Neural-network predictions for known or invented materials (not first-principles results):

formula  space group  theory  density of states at the Fermi energy [per eV per atom]
Ti3Ta7Rb4N18  Cmc21  ML-PBEsol  0.235
Bi2Mg2PdNa  Cmcm  ML-r2SCAN  0.286
Bi8GaBe4  Pmm2  ML-r2SCAN+rVV10  0.274
BaSc6Te2  P-62m  ML-r2SCAN  0.87
Sn3Ag3In3Zr4Ca2  R-3m  ML-r2SCAN  0.369
Ag5Os3Ba2  C2  ML-r2SCAN  0.429
Zr2Mn3Ga  R-3m  ML-r2SCAN  0.75
Cu2AgZn  Pnma  ML-r2SCAN  0.271